Estimates for ideal, clean interfaces

Q: What does ML-r2SCAN+rVV10 give for Al (100) grown on Tb (10-10)?
A: The work per unit area to separate the interface into two free surfaces is 2.72 J/m^2.